## O6 Pr1 Ra2 Ru1 (C2/m, no. 12)
ML-r2SCAN and HSE06 results
static dielectric constant: 27.5

## a-Si0.69Ca0.31O0.628N0.708
ML-r2SCAN+rVV10 results
remark: a learned potential made the glass
formation energy: -2.10 eV/atom